Estimated by a model fitted to DFT

Task: estimate the ML-predicted DFT-HSE06 result for a defect pair of Be at an interstitial site and Fe at an interstitial site in ferroelectric orthorhombic hafnium oxide.
Answer: complex binding energy (isolated defects minus complex) for Be_{i}[2-] + Fe_{i}[2-] ⇌ (Be_{i}-Fe_{i})[4-] 0.34 eV